ML estimates:

Task: estimate the ML-r²SCAN+rVV10 result for amorphous La81Al11Sn8 oxide (remark: a learned potential made the glass).
Answer: mass density 6.03 g/cm³

Task: estimate the ML-r²SCAN+rVV10 result for glassy Te-S-B-Ge (13 at.% S, 10 at.% B and 6 at.% Ge, balance Te) (remark: a learned potential made the glass).
Answer: mass density 5.01 g/cm³

Q: What does ML-r²SCAN+rVV10 give for glassy Ta-Bi-O (cation ratio Ta:Bi = 81:19) (remark: a learned potential made the glass)?
A: The mass density is 7.86 g/cm³.

Task: estimate the ML-r²SCAN+rVV10 result for amorphous W22Se78 (remark: a learned potential made the glass).
Answer: mass density 5.67 g/cm³

Q: What does ML-r²SCAN+rVV10 give for glassy Al-K-P-O (cation ratio Al:K:P = 68:20:12) (remark: a learned potential made the glass)?
A: The mass density is 2.60 g/cm³.

Task: estimate the ML-r²SCAN+rVV10 result for glassy Bi-Nb-Ga-Al-O (cation ratio Bi:Nb:Ga:Al = 68:18:11:3) (remark: a learned potential made the glass).
Answer: mass density 7.40 g/cm³

Q: What does ML-r²SCAN+rVV10 give for amorphous Mo77Zn23 oxide (remark: a learned potential made the glass)?
A: The mass density is 4.88 g/cm³.

Q: What does ML-r²SCAN+rVV10 give for glassy As-Si (38 at.% Si, balance As) (remark: a learned potential made the glass)?
A: The mass density is 3.93 g/cm³.